Machine-learning estimates, not calculations

estimated HSE06 predicts that La replacing a Hf atom paired with a Ni atom at an interstitial site in monoclinic HfO2 (remark: shallow levels aren't counted) has a thermodynamic -1/-2 level above the valence band of 5.49 eV. ML-predicted HSE06 predicts that Fe on interstitial sites in charge state 0 in In2O3 (space group Ia-3) (bixbyite) has a diffusion barrier of 0.8 eV. estimated HSE06 gives the Fe_i-N_i complex in HfSiO4 (space group I41/amd) a charge-conserving binding energy for Fe_i(-1) + N_i(-2) → Fe_i–N_i(-3) of 0.29 eV. surrogate HSE06 gives N on O's site next to Te on O's site in alpha-quartz SiO2 (space group P3221) a binding energy for E_F pinned at mid-gap of 0.59 eV. ML-estimated HSE06 predicts that the Be-on-Si substitution directly beside substitutional Pd on the Si site in 4H-SiC has a charge-conserving binding energy for Be_Si(-1) + Pd_Si(0) → Be_Si–Pd_Si(-1) of 0.49 eV. surrogate HSE06 predicts that the first-neighbour pair formed by the Cr interstitial and the Ni_Be substitutional defect in alpha-BeO has a E_B (neutral) of 2.11 eV. ML-predicted HSE06 gives Ti occupying one Al site and Li on the Al sublattice on neighbouring sites in α-Al2O3 (space group R-3c) (remark: shallow levels aren't counted) a (-2/-3) level measured from the valence band maximum of 7.37 eV. ML-estimated HSE06 predicts that the Ag_Zr-C_O pair in HfZrO4 (space group Pc) (an ordered alloy) has an equilibrium binding energy at the host's own trapped hole's level of 2 eV. ML-estimated HSE06 predicts that cadmium on the zirconium site next to nitrogen substituting for oxygen in monoclinic ZrO2 (remark: shallow levels aren't counted) has an energy of the 0/-1 transition above the valence band top of 2.47 eV. ML-predicted HSE06 gives C on Si's site next to interstitial Si in diamond cubic Si (space group Fd-3m) (remark: shallow levels aren't counted) a ε(0/-1) − E_V of 1.02 eV. ML-estimated HSE06 predicts that the 1NN complex of Na substituting for Zn with substitutional O on the S site in zinc-blende ZnS has a binding energy at E_F = the conduction band's bottom of 0.79 eV. estimated HSE06 predicts that a nearest-neighbor pair of an extra, interstitial C atom and O replacing a Ge atom in SiGe, ordered as zinc blende (the real alloy is random) has a complex binding energy with E_F at the conduction band's bottom of 2.45 eV. estimated r2SCAN gives diffusing Pt interstitials in the +1 charge state in Ga2O3 (space group C2/m) (β-phase) a long-range migration barrier of 0.59 eV. surrogate HSE06 gives one As atom in place of a host Ga atom in the first coordination shell of the V_N defect in wurtzite GaN a binding energy (positive if they attract) (Fermi level at the valence band's top) of -1.41 eV. ML-estimated HSE06 gives a nearest-neighbor pair of strontium at an aluminum site and hafnium substituting for aluminum in wurtzite AlN a binding energy (positive if they attract) (Hf_Al(0) + Sr_Al(-1) → Hf_Al–Sr_Al(-1)) of 0.26 eV. ML-predicted HSE06 gives a P_Ga substitution paired with substitutional Si on the As sublattice in zinc-blende GaAs a neutral complex dissociation energy of 1.62 eV.